Machine-learning estimates, not calculations

With ML-HSE06, we obtain for Ni at a site normally held by Ti next to one Se atom in place of a host O atom in rutile TiO2 a binding energy evaluated at the host's own trapped hole's level of 1 eV. Calculations on a complex of a V_Si vacancy and an extra, interstitial Co atom in 4H-SiC with estimated HSE06 yield a binding energy (positive if they attract) (v_Si(-3) + Co_i(0) → v_Si–Co_i(-3)) of 3.77 eV. Calculations on a copper atom at an interstitial site beside a lithium atom occupying a silicon site in low quartz (SiO2) with estimated HSE06 yield a stabilization energy of the pair in Li_Si(-2) + Cu_i(+1) → Li_Si–Cu_i(-1) of 3.93 eV. With ML-predicted HSE06, we obtain for a vacancy on the Ge sublattice in the first coordination shell of the Bi_Ge substitutional defect in diamond-cubic Ge (Fd-3m) a reaction energy gain for Bi_Ge(+1) + v_Ge(-1) → Bi_Ge–v_Ge(0) of 1.33 eV.